# Values estimated by a neural network for possibly hypothetical materials (not calculations)

Q: What does ML-HSE06 + SOC give for an In0.1875Al0.0625Ga0.75Sb/Hg0.625Mg0.375Te heterostructure, pseudomorphic on CdSe0.5625Te0.4375(110) (remark: this method failed a lab check)?
A: The electron barrier from the first layer into the second layer is 0.0 eV.

Task: estimate the ML-r2SCAN+rVV10 result for SnKSbH6 in P312, #149.
Answer: predicted E_g 2.1 eV

Q: What does ML-DD-RSH-CAM give for substitutional Te on the Br site in MgLi2Br4 in Cmmm, #65 (remark: further charges may be stable)?
A: The (0/-) charge transition level above the VBM is 3.2 eV.

Task: estimate the ML-RPBE result for Ga3Mg5Sr2(100) in Cmc21, #36.
Answer: O adsorption energy (RPBE) -2.1 eV

Task: estimate the ML-DFT-r2SCAN result for Bi and Ge on each other's sites in Bi2GeO5 in Cmc21 (charge: 0).
Answer: antisite pair formation energy (nearby sites) 1.9 eV

Task: estimate the ML-DFT-r2SCAN result for CaSrSi in Pnma, #62.
Answer: electron effective mass 0.3 m_e

Q: What does ML-DFT-r2SCAN give for MgCa2BaSi2O8 in P-3m1, #164?
A: The electron effective mass is 0.5 m_e.

Task: estimate the ML-r2SCAN+rVV10 result for Immm Ti3B4(001) on P-4m2 AlInP2(112) [zincblende (110)] (remark: this method failed a lab check).
Answer: separation work 2.3 J/m2